Surrogate-model predictions

Compound; Theory; Remark; Work of separation [J/m²]
P63/mmc Tc(10-10) on Cmcm InBr(010); ML-r²SCAN+rVV10; this method failed a lab check: work of separation; 1.5